# Properties predicted by machine learning for known or invented materials (not calculations)

We ran ML-r2SCAN+rVV10 on Pt2BiSb [P-6m2] and found that its cohesive energy is 4.7 eV/atom.
We ran ML-r2SCAN meta-GGA on TbPdIn [P6̄2m, No. 189] and found that its rms Fermi velocity is 3.7 ×10⁵ m/s.